Learned estimates of DFT results for possibly hypothetical materials (not first-principles results)

a-Si:H (93 at.% Si and 7 at.% H, density 2.729 g/cm³) | ML-r²SCAN+rVV10 (remark: a learned potential made the glass) | Young's modulus 142 GPa
a-GeSbTeSe (atomic ratio Ge:Sb:Te:Se = 10:4:74:12) | ML-r²SCAN+D3 (remark: a learned potential made the glass) | ΔEf 0.1 eV atom⁻¹